- Pt5CrLa2 (001) surface (C2): ML-r2SCAN CO adsorption energy (r2SCAN) -1.97 eV
- RuNb4Ti4 (001) surface (Fmmm): an ML model of the study of adsorption in HSE06+D4 (starting from r2SCAN's structures) H adsorption energy (HSE06+D4) -1.31 eV
- Mn3Ge2 (211) surface (P4/mbm): an ML model of the study of adsorption in HSE06+D4 (starting from r2SCAN's structures) E_ads of CO (HSE06+D4) -1.59 eV
- Zr4GeC2Sb2 (0001) surface (P-6m2): an ML model of the study of adsorption in HSE06 (starting from r2SCAN's structures) ΔE_O* (HSE06) 0.93 eV
- YNa2Si2 (P-3m1), (01-11) surface: an ML model of the study of adsorption in HSE06 (starting from r2SCAN's structures) energy of adsorption of CO from the Heyd–Scuseria–Ernzerhof (HSE06) functional -0.84 eV
- TiGe2 (I4/mmm), (001) surface: ML-RPBE adsorption energy of atomic chlorine at the GGA-RPBE level -0.66 eV
- InLa4Te2Se (101) surface (P2/m): ML-r2SCAN H adsorption energy (r2SCAN) -0.51 eV
- ZnW2Mg (110) surface (Fm-3m): ML-r2SCAN O adsorption energy (r2SCAN) -2.18 eV